Machine-learning estimates, not calculations

the Ba₂Nb₅O₉(001) [P4/mmm]/Ag(111) [Fm3̄m] interface was studied in ML-predicted r2SCAN+rVV10, where its ideal work of separation (W_sep) equals 1.15 J m⁻².

Within ML-predicted r2SCAN+rVV10, the Zn₂V₂O₇(021) [C2/m]/InI(001) [Cmcm] interface is found to have an ideal work of separation (W_sep) of 0.44 J m⁻².

the Si(110) [Fd3̄m]/MgV₂O₆(101̄) [C2/m] interface was studied in ML-predicted r2SCAN+rVV10, where its ideal work of separation (W_sep) equals 1.57 J m⁻².

Within ML-predicted r2SCAN+rVV10, the KNO₃(112̄0) [R3m]/LaSeF(101̄0) [P6₃/mmc] interface is found to have an ideal work of separation (W_sep) of 0.45 J m⁻².

Within ML-predicted r2SCAN+rVV10, Pm-3m TmAu(100) on I4/mmm Y2BiO2(103) is found to have an ideal work of separation (W_sep) of 1.94 J m⁻².

Within ML-predicted r2SCAN+rVV10, ZnTiO₃(101̄4) (ilmenite type) covered by CuPd(110) (remark: this method failed a lab check: a work of adhesion's change between two substrates) is found to have a separation work of 1.18 J m⁻².

PdCoO₂(011̄1) (delafossite type) covered by Fe(110) was studied in ML-predicted r2SCAN+rVV10 (remark: this method has passed no lab check, and failed one on pairs that react), where its separation work equals 3.17 J m⁻².

Within ML-predicted r2SCAN+rVV10, the Y₃Ge₄(001) [Cmcm]/ThNi₂(101̄1) [P6/mmm] interface is found to have an ideal work of separation (W_sep) of 2.72 J m⁻².

Within ML-predicted r2SCAN+rVV10, the ZrRu(110) [Pm3̄m]/Rh(110) [Fm3̄m] interface is found to have an ideal work of separation (W_sep) of 4.98 J m⁻².

the BaHCl(101) [P4/nmm]/LiBr(100) [Fm3̄m] interface was studied in ML-predicted r2SCAN+rVV10, where its ideal work of separation (W_sep) equals 0.32 J m⁻².

Within ML-predicted r2SCAN+rVV10, La(111) on NaTaO3(010) (orthorhombic perovskite structure) (remark: this method failed a lab check: a work of adhesion's change between two substrates) is found to have a separation work of 1.15 J m⁻².

Within ML-predicted r2SCAN+rVV10, the Tm(101̄1) [P6₃/mmc]/NbN(100) [Fm3̄m] interface is found to have an ideal work of separation (W_sep) of 2.93 J m⁻².

Within ML-predicted r2SCAN+rVV10, I-42d CdSiAs2(101) on Fd-3m Si(100) is found to have an ideal work of separation (W_sep) of 1.04 J m⁻².

Within ML-predicted r2SCAN+rVV10, the CuSe₂(010) [Pnnm]/MoO₃(100) [Pnma] interface (remark: this method failed a lab check: work of separation) is found to have an ideal work of separation (W_sep) of 0.23 J m⁻².

Within ML-predicted r2SCAN+rVV10, Aem2 Ta3S2(010) on R-3c Cr2O3(01-12) (remark: this method failed a lab check: work of separation) is found to have an ideal work of separation (W_sep) of 0.52 J m⁻².

Within ML-predicted r2SCAN+rVV10, Nb-terminated Nb₂AlC(0001) (211 MAX type) covered by Ca(001) (remark: this method has passed no lab check, and failed one on pairs that react) is found to have a separation work of 2.23 J m⁻².

Within ML-predicted r2SCAN+rVV10, the Hf₃Si₂(100) [P4/mbm]/Pd₂Ge(101̄0) [P6̄2m] interface is found to have an ideal work of separation (W_sep) of 4.38 J m⁻².

the Ta₂Se(001) [P4/nmm]/Cu₃VSe₄(110) [P4̄3m] interface was studied in ML-predicted r2SCAN+rVV10 (remark: this method failed a lab check: work of separation), where its ideal work of separation (W_sep) equals 0.48 J m⁻².

the NbRu(110) [P4/mmm]/ZrIr₃(100) [Pm3̄m] interface was studied in ML-predicted r2SCAN+rVV10, where its ideal work of separation (W_sep) equals 6.64 J m⁻².

the Nb₃Te₄(101̄0) [P6₃/m]/CuGaS₂(110) [I4̄2d] interface was studied in ML-predicted r2SCAN+rVV10 (remark: this method failed a lab check: work of separation), where its ideal work of separation (W_sep) equals 1.17 J m⁻².

the YMg(110) [Pm3̄m]/BaF₂(111) [Fm3̄m] interface was studied in ML-predicted r2SCAN+rVV10 (remark: this method failed a lab check: work of separation), where its ideal work of separation (W_sep) equals 0.8 J m⁻².

Within ML-predicted r2SCAN+rVV10, P-31m BaSb2O6(11-20) on Pnnm FeSe2(001) is found to have an ideal work of separation (W_sep) of 1.32 J m⁻².

Within ML-predicted r2SCAN+rVV10, P6/mmm VB2(10-12) on Cmcm SrSn(001) is found to have an ideal work of separation (W_sep) of 2.28 J m⁻².

the MgGeAs₂(110) [I4̄2d]/CdTe(110) [F4̄3m] interface was studied in ML-predicted r2SCAN+rVV10, where its ideal work of separation (W_sep) equals 0.57 J m⁻².

Pm-3n Cr3Si(111) on Fm-3m NiSi2(111) was studied in ML-predicted r2SCAN+rVV10, where its ideal work of separation (W_sep) equals 4.4 J m⁻².

Within ML-predicted r2SCAN+rVV10, the TiN(100) [Fm3̄m]/CsCl(100) [Pm3̄m] interface (remark: this method failed a lab check: work of separation) is found to have an ideal work of separation (W_sep) of 0.44 J m⁻².

the Mg₂Ge(111) [Fm3̄m]/ZrSe₃(001) [P2₁/m] interface was studied in ML-predicted r2SCAN+rVV10, where its ideal work of separation (W_sep) equals 0.92 J m⁻².

the ZrAl₃(001) [I4/mmm]/CoGa(110) [Pm3̄m] interface was studied in ML-predicted r2SCAN+rVV10, where its ideal work of separation (W_sep) equals 3.21 J m⁻².

Within ML-predicted r2SCAN+rVV10, P63/mmc Ru(0001) on P4/mbm Mo3B2(110) is found to have an ideal work of separation (W_sep) of 5.87 J m⁻².

Within ML-predicted r2SCAN+rVV10, the BaSe(100) [Fm3̄m]/AgAlTe₂(110) [I4̄2d] interface is found to have an ideal work of separation (W_sep) of 0.45 J m⁻².

Within ML-predicted r2SCAN+rVV10, the MgWO₄(110) [P2/c]/MgS(100) [Fm3̄m] interface is found to have an ideal work of separation (W_sep) of 0.89 J m⁻².

the Sr(101̄0) [P6₃/mmc]/TaGe₂(101̄1) [P6₂22] interface was studied in ML-predicted r2SCAN+rVV10, where its ideal work of separation (W_sep) equals 2.18 J m⁻².